Estimated by a model fitted to DFT

Calculations on an extra, interstitial Ni atom beside Se in place of one C atom in 4H-SiC [P63mc] with ML-HSE06 yield a complex binding energy for total charge -1 of 0.72 eV.
Calculations on Cu on Si's site next to Li on Si's site in alpha-quartz SiO2 [P3221] with ML-estimated HSE06 yield a binding energy (positive if they attract) (Cu_Si(-1) + Li_Si(-1) → Cu_Si–Li_Si(-2)) of 1.53 eV.
With estimated HSE06, we obtain for B on Hf's site next to C on O's site in monoclinic HfO2 a binding energy (positive if they attract) (B_Hf(-1) + C_O(+4) → B_Hf–C_O(+3)) of 4.36 eV.
Calculations on Ca at a Ga site next to Ta at a Ga site in wurtzite GaN with ML-predicted HSE06 yield a binding energy (positive if they attract) (Ca_Ga(-1) + Ta_Ga(+1) → Ca_Ga–Ta_Ga(0)) of 0.71 eV.
Calculations on the first-neighbour pair formed by the Si-on-Zr substitution and In occupying one Zr site in monoclinic ZrO2 with estimated HSE06 yield a binding energy (positive if they attract) (In_Zr(+1) + Si_Zr(+1) → In_Zr–Si_Zr(+2)) of 0.48 eV.
With ML-predicted HSE06, we obtain for an O atom at an interstitial site beside La replacing a Ga atom in β-Ga2O3 a binding energy of the neutral pair of 0.44 eV.
With ML-HSE06, we obtain for substitutional As on the Ga site next to the W_Ga substitutional defect in ZB GaAs a defect-pair binding energy for As_Ga(+1) + W_Ga(+1) → As_Ga–W_Ga(+2) of 0.03 eV.
Calculations on Ca on B's site next to Zn on B's site in zinc-blende BAs with estimated HSE06 (remark: shallow levels aren't counted) yield an energy of the +2/+1 transition above the valence band top of 0.01 eV.
With ML-HSE06, we obtain for a nearest-neighbor pair of an extra, interstitial Cu atom and a Cr interstitial in rutile GeO2 an energy gain upon Cr_i(+2) + Cu_i(+1) → Cr_i–Cu_i(+3) of -0.04 eV.
Calculations on Fe at a Ce site paired with Ta replacing a Ce atom in ceria (CeO2) with surrogate HSE06 (remark: shallow levels aren't counted) yield an energy of the +1/0 transition above the valence band top of 1.54 eV.
Calculations on Sn at a site normally held by Y as a nearest neighbour of an interstitial H atom in cubic Y2O3 [Ia-3] with surrogate HSE06 yield a binding energy (attraction positive) for Sn_Y(+1) + H_i(+1) → Sn_Y–H_i(+2) of -0.02 eV.
With ML-predicted HSE06, we obtain for B on In's site next to Cl on P's site in zinc-blende InP [F-43m] a pair binding energy at total charge 0 of 0.52 eV.
With estimated HSE06, we obtain for a single Al atom replacing Zn and In occupying one Ga site side by side in crystalline InGaZnO4, with Ga and Zn ordered in rows a charge-conserving binding energy for Al_Zn(+1) + In_Ga(0) → Al_Zn–In_Ga(+1) of 0 eV.
Calculations on a vacancy on the carbon site paired with a nitrogen interstitial in diamond with estimated HSE06 yield a stabilization energy of the pair in v_C(+1) + N_i(+1) → v_C–N_i(+2) of 5.91 eV.
Calculations on the Y_Si-Zr_Si pair in orthorhombic Si2N2O with ML-HSE06 yield a binding energy, neutral complex from neutral partners of 0.44 eV.
With surrogate HSE06, we obtain for Au on Si's site next to interstitial Ni in zinc-blende SiGe (an ordered alloy) (remark: shallow levels aren't counted) a thermodynamic charge transition level (-1/-2) from the valence band of 0.99 eV.